Surrogate-model predictions for real and hypothetical materials (not first-principles results).

* ZrNi5P2 in #71: ML-r²SCAN permittivity at 633 nm (ε2) 16.8
* Ta3CrSb6As2O24 in #5: ML-r²SCAN r2SCAN gap without the coupling 2.02 eV
* Ba2InCoN in #11: ML-r2SCAN+rVV10 highest plasma frequency 2.77 eV
* Y5Si4 in #92: ML-r²SCAN cohesive energy 5.24 eV/atom
* LiNb2GaB12Mo2 in R-3m: ML-r²SCAN interband ε2 (1 eV) 33.0
* Al3Co6CuMo4Ir2 in P2/m: ML-r²SCAN resistivity times mean free path along worst axis 46.3 ×10⁻¹⁶ Ω m²
* Ba2NiCuAl4 in #38: ML-r²SCAN mean interband ε2 from 800 to 2500 nm 28.2
* Pd3Zn in #140: ML-r²SCAN absorption of a small sphere in water (400 to 700 nm) 17.4 μm²/μm³
* Sc2AuGa in #107: ML-r²SCAN sunlight absorbed by an opaque piece 45.4 %
* Ca6Mn2O in #14: ML-r²SCAN resistivity times mean free path along worst axis 67 ×10⁻¹⁶ Ω m²
* MgZn2Se3 in #44, at 300 K: ML-r²SCAN lattice thermal conductivity in 100 nm grains 5.9 W/(m K)
* Nb5Se4(100)/Cd2GeAs4(001), lattice match 3: ML-r2SCAN+rVV10 with HSE06 band edges (remark: this method failed a lab check) hole barrier 0.27 eV